Approximate values from a learned model for possibly hypothetical materials (not first-principles results).

Pt₃Pd₂ (I4/mmm) | ML-r2SCAN | K0: 234 GPa